These calculated values have been blurred a little, so none is exact

* zinc-blende SiC, carbon atom occupying a silicon site next to a P_Si substitution: approximate HSE06 binding energy of the neutral pair 0.59 eV
* monoclinic HfO2, Al on Hf's site next to Ti on Hf's site: approximate HSE06 binding energy (positive if they attract) (between neutral defects) -0.08 eV
* sapphire (Al2O3), C_Al-Mg_Al pair: approximate HSE06 (remark: C_Al–Mg_Al(-5) has rearranged away from the named sites; the host may rearrange around C_Al–Mg_Al(-5); some electrons of C_Al–Mg_Al(-5) may be the host's own; C_Al–Mg_Al(-5) may not be converged; the host may rearrange around C_Al(-3)) fixed-charge binding energy for C_Al(-3) + Mg_Al(-1) + e⁻ → C_Al–Mg_Al(-5) -0.35 eV